Al2CoFeNb2 (R-3m, #166) | ML-DFT (r2SCAN) | interband contribution to ε2 at 0.5 eV 71
MgTa2Ti12W (Imm2, #44) | ML-DFT (r2SCAN) | interband contribution to ε2 at 0.5 eV 92
Al4Mo4V3 (C2/m, #12) | ML-DFT (r2SCAN) | interband contribution to ε2 at 0.5 eV 76
GaHf3In2 (I4mm, #107) | ML-DFT (r2SCAN) | interband contribution to ε2 at 0.5 eV 44
Cr3Hf2Mo (R-3m, #166) | ML-DFT (r2SCAN) | interband contribution to ε2 at 0.5 eV 55
As2CoSc3 (Pnma, #62) | ML-DFT (r2SCAN) | interband contribution to ε2 at 0.5 eV 35
BiPdSi (C2/m, #12) | ML-DFT (r2SCAN) | interband contribution to ε2 at 0.5 eV 45
Ca3Au4Zn2In2 (P-3m1) | ML-DFT (r2SCAN) | interband contribution to ε2 at 0.5 eV 72
Mg3YFe2 (Cmmm) | ML-DFT (r2SCAN) | interband contribution to ε2 at 0.5 eV 60
Hg3Ni7Ti (P-3, #147) | ML-DFT (r2SCAN) | interband contribution to ε2 at 0.5 eV 88
AuMg3Sr (P21/m, #11) | ML-DFT (r2SCAN) | interband contribution to ε2 at 0.5 eV 101
BaPtSiZn2 (I4mm, #107) | ML-DFT (r2SCAN) | interband contribution to ε2 at 0.5 eV 24
Ir9Mg3Ru2 (Immm, #71) | ML-DFT (r2SCAN) | interband contribution to ε2 at 0.5 eV 105
Ge3Ni14Pd7Te6 (I4/mmm, #139) | ML-DFT (r2SCAN) | interband contribution to ε2 at 0.5 eV 67
As2Au4BiZr (I4/mmm, #139) | ML-DFT (r2SCAN) | interband contribution to ε2 at 0.5 eV 71
Ga3Ru8SiZr4 (Fm-3m, #225) | ML-DFT (r2SCAN) | interband contribution to ε2 at 0.5 eV 32